Crystal, Functional, Remark, Average nearest-neighbor bond length [Å]
amorphous Hf69Nb17Al7La7 oxide, ML-r2SCAN+rVV10, a learned potential made the glass, 2.107
a-Zn0.81In0.12W0.07O1.2, ML-r2SCAN+rVV10, a learned potential made the glass, 2.002